amorphous Ba32In27Te41
functional: ML-r²SCAN+rVV10
remark: a learned potential made the glass
average number of nearest neighbors per atom: 5.0

KAuCl2F (space group #139)
functional: ML-r²SCAN
r2SCAN gap without SOC: 0.48 eV

Ba2Ag4SnGe3 (space group #147)
functional: ML-r²SCAN
bulk modulus (K): 57 GPa

Sc2HfC2Br (space group #129)
functional: ML-PBEsol
atomic volume: 15.5 Å³/atom